Y(101̄0) contact to ML GaS / ML-r2SCAN+rVV10 with HSE06 band edges (remark: this method failed a lab check) / Schottky barrier to the conduction band 1.68 eV
Ru(101̄0) contact to ML SnS₂ / ML-r2SCAN+rVV10 with HSE06 band edges (remark: this method failed a lab check) / Schottky barrier to the conduction band 0.83 eV
monolayer ZrNCl on Co(0001) / ML-r2SCAN+rVV10 with HSE06 band edges (remark: this method failed a lab check) / Schottky barrier to the conduction band 0.24 eV
NiSi₂(111) contact to ML GaTe / ML-r2SCAN+rVV10 with HSE06 band edges (remark: this method failed a lab check) / Schottky barrier to the conduction band 0.91 eV
AuAl₂(111) contact to ML BiOI / ML-r2SCAN+rVV10 with HSE06 band edges (remark: this method failed a lab check) / Schottky barrier to the conduction band -0.55 eV
monolayer MoSSe (Se side down) on TiSe2 / ML-r2SCAN+rVV10 with HSE06 band edges (remark: this method failed a lab check) / Schottky barrier to the conduction band 1.67 eV
monolayer SnO on NbS2 / ML-r2SCAN+rVV10 with HSE06 band edges (remark: this method failed a lab check) / Schottky barrier to the conduction band 3.25 eV
Zn(0001) contact to ML InSe / ML-r2SCAN+rVV10 with HSE06 band edges (remark: this method failed a lab check) / Schottky barrier to the conduction band 0.21 eV
Pt(110) contact to ML ZrS₃ / ML-r2SCAN+rVV10 with HSE06 band edges (remark: this method failed a lab check) / Schottky barrier to the conduction band 0.35 eV
In(101) contact to ML BiOI / ML-r2SCAN+rVV10 with HSE06 band edges (remark: this method failed a lab check) / Schottky barrier to the conduction band -0.44 eV
VTe₂ contact to ML BiOBr / ML-r2SCAN+rVV10 with HSE06 band edges (remark: this method failed a lab check) / Schottky barrier to the conduction band -0.01 eV
monolayer WSi2N4 on TaSe2 / ML-r2SCAN+rVV10 with HSE06 band edges (remark: this method failed a lab check) / Schottky barrier to the conduction band 2.33 eV
Al(110) contact to ML SnO / ML-r2SCAN+rVV10 with HSE06 band edges (remark: this method failed a lab check) / Schottky barrier to the conduction band 1.63 eV
CuZn(110) contact to ML antimonene / ML-r2SCAN+rVV10 with HSE06 band edges (remark: this method failed a lab check) / Schottky barrier to the conduction band 0.62 eV
Au(100) contact to ML PbI₂ / ML-r2SCAN+rVV10 with HSE06 band edges (remark: this method failed a lab check) / Schottky barrier to the conduction band 0.24 eV
TaN(100) contact to ML WSSe (S side down) / ML-r2SCAN+rVV10 with HSE06 band edges (remark: this method failed a lab check) / Schottky barrier to the conduction band 0.42 eV
monolayer MoSe2 on PtTe2 / ML-r2SCAN+rVV10 with HSE06 band edges (remark: this method failed a lab check) / Schottky barrier to the conduction band 0.62 eV
monolayer SnS on Pd(111) / ML-r2SCAN+rVV10 with HSE06 band edges (remark: this method failed a lab check) / Schottky barrier to the conduction band 0.94 eV
CoSi₂(110) contact to ML MoTe₂ / ML-r2SCAN+rVV10 with HSE06 band edges (remark: this method failed a lab check) / Schottky barrier to the conduction band 0.57 eV
monolayer PtSe2 on PdBi2 / ML-r2SCAN+rVV10 with HSE06 band edges (remark: this method failed a lab check) / Schottky barrier to the conduction band 0.56 eV
monolayer arsenene on Pb(110) / ML-r2SCAN+rVV10 with HSE06 band edges (remark: this method failed a lab check) / Schottky barrier to the conduction band 0.57 eV
Ir(111) contact to ML PdS₂ / ML-r2SCAN+rVV10 with HSE06 band edges (remark: this method failed a lab check) / Schottky barrier to the conduction band 0.75 eV
monolayer α-In2Se3 (octahedral In down) on Al(100) / ML-r2SCAN+rVV10 with HSE06 band edges (remark: this method failed a lab check) / Schottky barrier to the conduction band -0.01 eV
NiSi₂(111) contact to ML GaSe / ML-r2SCAN+rVV10 with HSE06 band edges (remark: this method failed a lab check) / Schottky barrier to the conduction band 1.20 eV
Os(0001) contact to ML WSSe (S side down) / ML-r2SCAN+rVV10 with HSE06 band edges (remark: this method failed a lab check) / Schottky barrier to the conduction band 0.65 eV
NbC(100) contact to ML antimonene / ML-r2SCAN+rVV10 with HSE06 band edges (remark: this method failed a lab check) / Schottky barrier to the conduction band 0.43 eV
VSe₂ contact to ML SnS / ML-r2SCAN+rVV10 with HSE06 band edges (remark: this method failed a lab check) / Schottky barrier to the conduction band 1.78 eV
monolayer BiOI on 1T-TaSe2 / ML-r2SCAN+rVV10 with HSE06 band edges (remark: this method failed a lab check) / Schottky barrier to the conduction band 0.20 eV
Ti(0001) contact to ML MoS₂ / ML-r2SCAN+rVV10 with HSE06 band edges (remark: this method failed a lab check) / Schottky barrier to the conduction band 0.88 eV
Pb(111) contact to ML BiOBr / ML-r2SCAN+rVV10 with HSE06 band edges (remark: this method failed a lab check) / Schottky barrier to the conduction band -0.43 eV
Ta₂Se contact to ML BiOCl / ML-r2SCAN+rVV10 with HSE06 band edges (remark: this method failed a lab check) / Schottky barrier to the conduction band -0.29 eV
NiTe₂ contact to ML BiOBr / ML-r2SCAN+rVV10 with HSE06 band edges (remark: this method failed a lab check) / Schottky barrier to the conduction band -0.15 eV